Calculated results with some random noise added

approximate DFT-r2SCAN run on rhombohedral lanthanum aluminate, Ca hopping between interstitial positions, q=+2 finished: migration energy (Em) parallel to [1 2 -1] = 1.31 eV
approximate DFT-r2SCAN run on β-gallium oxide, vacancy-mediated Be diffusion on the Ga sublattice, q=-4 (remark: The guest and the vacancy have formal charges of one sign, so they may repel, and be kept together only by the definition) finished: migration energy (Em) parallel to [0 0 1] = 2.57 eV
approximate DFT-r2SCAN run on β-silicon nitride, Sn hopping between interstitial positions, q=0 finished: migration energy (Em) parallel to [0 0 1] = 0 eV
approximate DFT-r2SCAN run on hexagonal boron nitride, vacancy-mediated O diffusion on the N sublattice, q=+2 (remark: The guest and the vacancy have formal charges of one sign, so they may repel, and be kept together only by the definition; At the highest saddle the closed shell isn't the lowest electronic state) finished: migration barrier within the (0 0 1) plane = 5.94 eV